Surrogate-model predictions

Q: What does ML-predicted r2SCAN+rVV10 give for Pd(001) on top of TiO2-ended BaTiO3(001) (remark: this method failed a lab check: a work of adhesion's change between two substrates)?
A: The separation work is 1.54 J/m².

Task: estimate the ML-predicted r2SCAN+rVV10 result for a MgBr2(0001)/MgO2H2(0001) junction.
Answer: ideal work of separation (W_sep) 0.21 J/m²

Q: What does ML-predicted r2SCAN+rVV10 give for a KHoS2(10-14)/K2S3(110) junction?
A: The ideal work of separation (W_sep) is 0.39 J/m².

Q: What does ML-predicted r2SCAN+rVV10 give for Pnnm FeAs2(001) on I41/a CaZnF4(101)?
A: The ideal work of separation (W_sep) is 0.91 J/m².

Q: What does ML-predicted r2SCAN+rVV10 give for a ZrRh3(110)/Rb2HgO2(001) junction (remark: this method failed a lab check: work of separation)?
A: The ideal work of separation (W_sep) is 0.41 J/m².

Q: What does ML-predicted r2SCAN+rVV10 give for Sr(001) on top of C49-structured TiSi2(111) (remark: this method has passed no lab check, and failed one on pairs that react)?
A: The separation work is 1.69 J/m².

Task: estimate the ML-predicted r2SCAN+rVV10 result for a Pt2Ge3(201)/RhSi(100) junction.
Answer: ideal work of separation (W_sep) 2.25 J/m²

Task: estimate the ML-predicted r2SCAN+rVV10 result for a Hf(0001)/cubic La(111) junction.
Answer: ideal work of separation (W_sep) 2.58 J/m²

Q: What does ML-predicted r2SCAN+rVV10 give for a La10Si8O3(10-10)/Tl(10-10) junction?
A: The ideal work of separation (W_sep) is 1.32 J/m².

Task: estimate the ML-predicted r2SCAN+rVV10 result for a MoB(001)/NiSi(111) junction.
Answer: ideal work of separation (W_sep) 3.58 J/m²

Task: estimate the ML-predicted r2SCAN+rVV10 result for a PrH2(110)/NdAlO3(01-12) junction (remark: this method failed a lab check: work of separation).
Answer: ideal work of separation (W_sep) 1.51 J/m²

Task: estimate the ML-predicted r2SCAN+rVV10 result for Co(0001) on top of MoN(10−10) (remark: this method has passed no lab check, and failed one on pairs that react).
Answer: separation work 3.08 J/m²

Q: What does ML-predicted r2SCAN+rVV10 give for a TiIr3(111)/LaRu2(111) junction?
A: The ideal work of separation (W_sep) is 3.82 J/m².

Task: estimate the ML-predicted r2SCAN+rVV10 result for P63/m Si3N4(0001) on P-3m1 AgScSe2(10-10).
Answer: ideal work of separation (W_sep) 1.75 J/m²

Q: What does ML-predicted r2SCAN+rVV10 give for P63/mmc Be(10-10) on P4/mmm TaRu(101)?
A: The ideal work of separation (W_sep) is 4.81 J/m².

Task: estimate the ML-predicted r2SCAN+rVV10 result for a Ga2AsP(100) [zincblende (110)]/La3TaO7(001) junction.
Answer: ideal work of separation (W_sep) 1.33 J/m²

Task: estimate the ML-predicted r2SCAN+rVV10 result for a LaCuO3(10-14)/LaRhO3(001) junction (remark: this method failed a lab check: work of separation).
Answer: ideal work of separation (W_sep) 3.15 J/m²

Task: estimate the ML-predicted r2SCAN+rVV10 result for Pd(001) on top of MoSi-ended Mo3Si(001) (remark: this method has passed no lab check, and failed one on pairs that react).
Answer: separation work 4.39 J/m²

Task: estimate the ML-predicted r2SCAN+rVV10 result for P63/mmc Cd(0001) on Fm-3m PtSn2(111).
Answer: ideal work of separation (W_sep) 1 J/m²

Task: estimate the ML-predicted r2SCAN+rVV10 result for Pnma TiSi(110) on P63/mmc LiNbO2(0001) (remark: this method failed a lab check: work of separation).
Answer: ideal work of separation (W_sep) 0.89 J/m²

Task: estimate the ML-predicted r2SCAN+rVV10 result for a Pd(100)/Y3Ge4(001) junction.
Answer: ideal work of separation (W_sep) 3.71 J/m²

Task: estimate the ML-predicted r2SCAN+rVV10 result for a CoF2(100)/cubic GaN(100) junction.
Answer: ideal work of separation (W_sep) 2.47 J/m²

Q: What does ML-predicted r2SCAN+rVV10 give for a CoAl(110)/Ti2AlN(0001) junction?
A: The ideal work of separation (W_sep) is 4.92 J/m².

Task: estimate the ML-predicted r2SCAN+rVV10 result for a FeCo(110)/MgV2O6(001) junction (remark: this method failed a lab check: work of separation).
Answer: ideal work of separation (W_sep) 1.67 J/m²

Task: estimate the ML-predicted r2SCAN+rVV10 result for P213 PdGa(100) on P63mc CdS(11-20) (remark: this method failed a lab check: work of separation).
Answer: ideal work of separation (W_sep) 1.16 J/m²

Task: estimate the ML-predicted r2SCAN+rVV10 result for a TiB(001)/HgIn(01-12) junction.
Answer: ideal work of separation (W_sep) 2.47 J/m²

Q: What does ML-predicted r2SCAN+rVV10 give for an YPt3(111)/Pt3Ge(101) junction?
A: The ideal work of separation (W_sep) is 3.41 J/m².

Q: What does ML-predicted r2SCAN+rVV10 give for Sr(111) on top of Sn-ended Zr2SnC(0001) (remark: this method has passed no lab check, and failed one on pairs that react)?
A: The separation work is 2.07 J/m².

Task: estimate the ML-predicted r2SCAN+rVV10 result for Pnma GeS(100) on P312 SrGeTeO6(11-22).
Answer: ideal work of separation (W_sep) 0.87 J/m²

Q: What does ML-predicted r2SCAN+rVV10 give for a CsPbF3(110)/trigonal SiO2(01-11) junction?
A: The ideal work of separation (W_sep) is 1.97 J/m².

Q: What does ML-predicted r2SCAN+rVV10 give for an YNiSb(110)/KH(110) junction?
A: The ideal work of separation (W_sep) is 0.84 J/m².

Q: What does ML-predicted r2SCAN+rVV10 give for Ta(110) on top of B-ended AlB2(0001) (remark: this method has passed no lab check, and failed one on pairs that react)?
A: The separation work is 5.58 J/m².